Estimates from a network trained on simulations for known or invented materials:

## (110) ordered Sr0.75Ca0.25O surface (Pm-3m, no. 221), from the bulk band edges
ML-r2SCAN results
IP: 3.80 eV